Estimated by a model fitted to DFT

With ML-estimated r2SCAN, we obtain for Nb migration by the interstitial mechanism in Si (space group Fd-3m) (diamond-cubic, charge +3) a migration barrier of 1.74 eV. Calculations on diffusion of the Ti_{N}-Va_{N} complex in WC-type TaN with ML-predicted r2SCAN yield a migration barrier of 4.79 eV. Calculations on Te migration by the vacancy mechanism in InP (space group F-43m) (zinc-blende, on P's site, paired with a vacancy of P, charge +2) with ML-predicted r2SCAN yield a migration barrier of 2.56 eV. Calculations on interstitial Al diffusion in tetragonal SrTiO₃ (q = +3) with surrogate HSE06 yield a migration barrier of 0.93 eV. Calculations on diffusion of the S_{C}-Va_{C} complex in 4H-SiC (q = -2) with estimated r2SCAN yield a migration barrier of 4.07 eV. With surrogate HSE06, we obtain for diffusion of the Li_{Al}-Va_{Al} complex in θ-Al₂O₃ (q = -5) a migration barrier of 2.16 eV. With ML-r2SCAN, we obtain for interstitial Cr diffusion in tetragonal ZrO₂ (q = 0) a migration barrier of 1.83 eV. Calculations on interstitial Pd diffusion in β-Ga₂O₃ (q = 0) with surrogate r2SCAN yield a migration barrier of 0.31 eV. Calculations on B migration by the interstitial mechanism in HfO2 (space group Pca21) (polar orthorhombic, charge -3) with ML-HSE06 yield a migration barrier of 1.4 eV. Calculations on interstitial Ga diffusion in rutile TiO₂ (q = +1) with ML-estimated HSE06 yield a migration barrier of 0.81 eV. Calculations on H migration by the interstitial mechanism in NiSi (space group Pnma) (orthorhombic) with ML-estimated r2SCAN yield a migration barrier of 0.57 eV. Calculations on O migration by the interstitial mechanism in TiSi2 (space group Fddd) (C54) with ML-predicted r2SCAN yield a migration barrier of 1.05 eV. With ML-estimated r2SCAN, we obtain for Co migration by the interstitial mechanism in LaAlO3 (space group R-3c) (rhombohedral, charge +3) a migration barrier of 2.58 eV. With surrogate r2SCAN, we obtain for interstitial Mo diffusion in zinc-blende ZnS (q = +2) a migration barrier of 1.01 eV. With ML-estimated r2SCAN, we obtain for Ti migration by the interstitial mechanism in In2O3 (space group Ia-3) (bixbyite, charge +3) a migration barrier of 1.42 eV. Calculations on interstitial S diffusion in tetragonal SnO (q = 0) with ML-estimated HSE06 yield a migration barrier of 0.89 eV.